Machine-learning estimates, not calculations

α-Al2O3, Fe on Al's site next to Na on Al's site | surrogate HSE06 (remark: shallow levels aren't counted) | +3/+2 level, VBM-referenced 0.03 eV
SiC, interstitial In atom carrying total charge +3, 4H | estimated r2SCAN | migration energy 2.19 eV
monoclinic ZrO2, substitutional Sc on the Zr sublattice paired with a Ni atom at an interstitial site | ML-HSE06 | charge-neutral pair binding energy 3.17 eV
m-HfO2, N_i defect next to the Ni_i defect | ML-predicted HSE06 | binding energy (positive if they attract) (N_i(+1) + Ni_i(+1) → N_i–Ni_i(+2)) 0.4 eV
diamond cubic Si, nearest-neighbour pair of a single Fe interstitial and a single Te atom replacing Si | ML-HSE06 | binding energy evaluated at mid-gap -0.02 eV
α-quartz SiO2, As substituting for Si adjacent to B at a site normally held by Si | ML-predicted HSE06 | binding energy of the -2 complex -0.58 eV
InGaZnO4 in P2/m, Cd replacing an In atom next to Y at an In site, an ordered alloy | estimated HSE06 | reaction energy gain for Cd_In(+1) + Y_In(0) → Cd_In–Y_In(+1) 0.13 eV
anatase TiO2 in I41/amd, Si on the Ti sublattice immediately neighbouring substitutional Ti on the O site | ML-estimated HSE06 | binding energy with pair and constituents neutral 0.98 eV
AlN in P63mc, vacancy-mediated Sr_Al (V_Al partner) carrying total charge -4, wurtzite | estimated r2SCAN | migration enthalpy 3.01 eV
diamond-cubic Ge in Fd-3m, Zn on Ge's site next to interstitial Ni | surrogate HSE06 | equilibrium binding energy at the valence band's top 0.74 eV
zinc-blende SiGe in F-43m, nearest-neighbour configuration of one Fe atom in place of a host Si atom and the Cu_i defect, an ordered alloy | ML-HSE06 (remark: shallow levels aren't counted) | transition level above valence band (+1/-1) 0.95 eV